crystal; space group; theory; cell volume per atom [Å^3/atom]
Ba₃Sr₃Bi₂N₂; P6₃/mmc; ML-HSE06; 31.2
Au₂Tl₈Sb₄P₃Te₃; C2; ML-r2SCAN; 31.1
TlAsN₂; I4̄2d; ML-r2SCAN; 17.3
IrCu₂; Fd3̄m; ML-r2SCAN; 12.5